BaSrW$_2$O$_2$N$_4$(032) surface (space group Pc) / ML-r2SCAN meta-GGA / surface energy per unit area: 1.3 J m⁻²
Li$_2$V$_3$Se$_4$(10$\bar{1}$1) surface (space group P$\bar{3}$m1) / ML-r2SCAN meta-GGA / surface energy per unit area: 0.6 J m⁻²
BaAuZn(11$\bar{2}$4) surface (space group P6$_3$/mmc) / ML-r2SCAN meta-GGA / surface energy per unit area: 0.6 J m⁻²
Zn$_2$Cd$_2$Te$_3$Se(001) surface (space group P$\bar{4}$m2) / ML-r2SCAN+rVV10 / surface energy per unit area: 0.5 J m⁻²